{"compound": "magnesium indium oxide (MgIn2O4)", "space_group": "Fd-3m", "system": "(210) surface plane, from the bulk band edges", "method": "ML-DFT-HSE06", "VBM depth below vacuum [eV]": 7.24}
{"compound": "Rh-Pt compound RhPt", "space_group": "Pm-3m", "system": "(100) surface plane", "method": "ML-DFT-r2SCAN", "DFT-r2SCAN adsorption energy of atomic hydrogen [eV]": -0.65}
{"compound": "Ca-Y-Bi compound Ca10Y5Bi9", "space_group": "P-62m", "method": "ML-DFT-r2SCAN", "formation energy [eV/atom]": -0.94}
{"compound": "Be13C5N2", "space_group": "Amm2", "method": "ML-DFT-r2SCAN", "mean linear CTE at room temperature [ppm/K]": 7.4}